compound	space group	functional	ionization potential [eV]
triclinic VO4BFH (10-1) surface	P-1, no. 2	ML-r2SCAN+U+rVV10	8.35